Estimates for ideal, clean interfaces

Q: What does surrogate r2SCAN+rVV10 give for monoclinic MoO2(10-1) covered by orthorhombic Co2Si(001)?
A: The work of separation W_sep is 2 J/m².

Task: estimate the surrogate r2SCAN+rVV10 result for monoclinic La2Si2O7(011) covered by hexagonal Mg(0001) (remark: this method failed a lab check: work of separation).
Answer: work of separation W_sep 0.9 J/m²